Estimates from a network trained on simulations for materials that may not exist (not calculations).

Compound & Space group & Case & Method & Remark & Result \\
\hline
gadolinium yttrium oxide Gd5Y11O24 & P1, No. 1 & (2-10) surface & ML-r2SCAN & - & ionization potential 5.17 eV \\
Cu3Se2/β-Ga2O3 (100) interface & - & - & ML-r2SCAN & - & specific interfacial energy 1.15 J/m2 \\
cerium vanadium antimonide CeVSb3 & Pbcm, No. 57 & (001) surface & an ML model of the study of adsorption in HSE06+D4 (starting from r²SCAN's structures) & - & fluorine adsorption energy E_ads at the HSE06-D4 level -1.94 eV \\
MgSrF6 & Fm-3m & - & ML-r2SCAN & - & electron effective mass 6.9 m₀ \\
HfV2Ga4 intermetallic & I4/mmm, No. 139 & - & ML-r2SCAN & - & plasma frequency ωp 1.84 eV \\
O5PS & P4/n, No. 85 & (001) surface & ML-r²SCAN+rVV10 & - & ionization potential 8.70 eV \\
ordered In0.5Al0.5Sb & R3m, No. 160 & H_i defect, at the allowed chemical potentials that minimize its formation energy & ML-r²SCAN+rVV10 with HSE06 band edges & further charges may be stable & defect formation energy with EF halfway between the VBM and CBM 1.64 eV \\
La3Ru on amorphous HfO2 & - & - & ML-r2SCAN & a learned potential made the glass & ideal work of separation with unrelaxed surfaces 2.89 J/m2 \\
Cl4F2PbRb2 & C2/m, No. 12 & - & ML-r²SCAN+rVV10 & - & effective mass (holes) 2.31 m₀ \\
RhCu6Al intermetallic & P4/mmm, No. 123 & - & ML-r2SCAN & - & G 58 GPa \\
PtSn/diamond (110) interface & - & - & ML-r²SCAN with HSE06 band edges & this method failed a lab check & ΦBn 4.14 eV \\
Be3N6Si2Sn & P2_1, No. 4 & - & ML-r2SCAN & - & electronic dielectric permittivity εel (r2SCAN meta-GGA) 4.68 \\
HfGe on AlSb(001) & - & - & ML-r2SCAN & - & specific interfacial energy 1.03 J/m2 \\
niobium germanide Nb2Ge & P4/n, No. 85 & - & ML-r2SCAN & - & estimated bandgap energy 0.00 eV \\
Mg2InNbN4 & I-42m & - & ML-r²SCAN+rVV10 & - & formation energy per atom -0.93 eV per atom \\
NbVWMo3 & P21/m & (10-1) surface & ML-r2SCAN & - & vacuum work function 3.93 eV \\
mercury thorium nitride HgTh2N2 & I4/mmm, No. 139 & nitrogen vacancy migration, path: the easiest & ML-r²SCAN on a learned potential's paths & - & migration energy barrier 1.57 eV \\
two-layer CuCN2H3 & - & - & ML-r²SCAN+rVV10 & this method failed a lab check & interlayer separation energy 0.352 J/m2 \\
RaSe3Te & Pnma, No. 62 & temperature: 300 K & ML-r²SCAN+rVV10 & - & isotopically pure κph 0.61 W/(m·K) \\
lanthanum praseodymium molybdenum oxide LaPrMoO6 & Cm, No. 8 & - & ML-r2SCAN & - & low-frequency dielectric constant 17.3 \\
Ca0.5Pb0.5HfO3/AgNbO3 on NdGaO3(001) & - & - & an ML model of a dielectric-dependent hybrid+SOC & this method failed a lab check & barrier height for electrons going from Ca0.5Pb0.5HfO3 to AgNbO3 -2.48 eV \\
Cd3ClNa4O12P3 & P-43n, No. 218 & - & ML-HSE06 & - & high-frequency dielectric constant 2.40 \\
gallium boride Ga2B3 & Cmcm, No. 63 & Va_B^{0} defect, B-rich growth conditions & ML-r2SCAN & - & E_form 0.96 eV \\
Cu5GePt3Sr2 & R3m, No. 160 & (01-12) surface & ML-r2SCAN & - & vacuum work function 3.55 eV \\
ZnGa2Se4 & C2221 & - & ML-r²SCAN+rVV10 & - & bulk elastic modulus 47.3 GPa \\
Fe5Si3/gallium nitride (000-1) interface & - & - & ML-r2SCAN & - & specific interfacial energy 2.36 J/m2 \\
Nb & - & Al at infinite dilution & ML-r2SCAN & - & solution enthalpy referenced to the pure solute element -0.75 eV \\
strontium lutetium oxide SrLu2O4 & Cmcm, No. 63 & N_O defect & an ML model of the study of a defect (r²SCAN, against HSE06's band edges, with one trapped carrier's self-interaction removed) & further charges may be stable & defect formation energy for a midgap Fermi level, minimized over the allowed atomic chemical potentials 1.41 eV \\
Si0.21875Ge0.78125/silicon, (001) orientation, at the in-plane lattice constant of InP & - & - & ML-HSE06+SOC & this method failed a lab check & barrier height for holes going from Si0.21875Ge0.78125 to Si 0.42 eV \\
α-B6O & - & C_O defect & ML-DD-RSH-CAM & further charges may be stable & transition level ε(0/-1) measured from the VBM 2.44 eV \\
orthorhombic distrontium germanide (010) covered by monoclinic LSO (11-1) & - & - & ML-r²SCAN+rVV10 & this method failed a lab check & work of interfacial separation 1.47 J/m2 \\
titanium niobium sulfide Ti2NbS6 & C2/m, No. 12 & (001) surface & ML-r²SCAN+rVV10 & - & vacuum work function 5.67 eV \\